Machine-learning estimates, not calculations

| Formula | Space group | Case | Theory | Remark | Result |
|---|---|---|---|---|---|
| HfO2 | P21/c | Co migration by the interstitial mechanism, monoclinic, charge +1 | estimated r²SCAN | - | migration barrier 2.99 eV |
| ordered ferroelectric HfZrO4 | - | interstitial Sr (Sr_i) diffusion, q = +2 | ML-predicted r²SCAN | - | migration barrier 1.99 eV |
| 4H-SiC | P63mc, #186 | complex of a Cr interstitial defect and I incorporated on the C sublattice (Cr_i–I_C) | surrogate HSE06 | - | E_b for (I_C-Cr_i)^{5+} formed from I_C^{3+} + Cr_i^{2+} (energy cost of separating the pair) -2.04 eV |
| 2H-MoS2 | - | complex of a Mn interstitial defect and a Mn interstitial defect (Mn_i–Mn_i) | ML-HSE06 | - | E_b for (Mn_i-Mn_i)^{3+} formed from Mn_i^{1+} + Mn_i^{2+} (energy cost of separating the pair) -0.26 eV |
| diamond cubic Si | Fd-3m | P on Si's site next to interstitial Na | surrogate HSE06 | shallow levels aren't counted | trap level E_t − E_v (2+/0) 0.84 eV |
| bulk 2H-WS2 | - | interstitial Ga (Ga_i) diffusion, q = +3 | surrogate r²SCAN | - | migration barrier 1.11 eV |
| AlN | - | complex of Li incorporated on the Al sublattice and As incorporated on the N sublattice (Li_Al–As_N) | ML-HSE06 | - | E_b for neutral defects (energy cost of separating the pair) 2.94 eV |
| monoclinic Ga2O3 | - | complex of an O self-interstitial and a Ga self-interstitial (O_i–Ga_i) | ML-HSE06 | shallow levels aren't counted | trap level E_t − E_v (3+/1+) 1.72 eV |
| h-BN | P63/mmc | Be on B's site next to Y on B's site | ML-estimated HSE06 | - | E_b for n-type limit, E_F = E_c (energy cost of separating the pair) -0.07 eV |
| m-ZrO2 | - | complex of W incorporated on the Zr sublattice and Cu incorporated on the Zr sublattice (W_Zr–Cu_Zr) | ML-estimated HSE06 | shallow levels aren't counted | trap level E_t − E_v (2-/3-) 4.21 eV |
| cubic BAs | F-43m, #216 | complex of Li incorporated on the B sublattice and Cd incorporated on the B sublattice (Li_B–Cd_B) | ML-estimated HSE06 | shallow levels aren't counted | trap level E_t − E_v (1-/2-) 1 eV |
| corundum (Al2O3) | - | complex of a H interstitial defect and a Co interstitial defect (H_i–Co_i) | ML-HSE06 | shallow levels aren't counted | trap level E_t − E_v (1-/2-) 7.66 eV |